ML-r2SCAN+rVV10 predicts that Cu1 Ge4 Te5 (space group #160) has an interband ε2 (5 eV) of 4.5.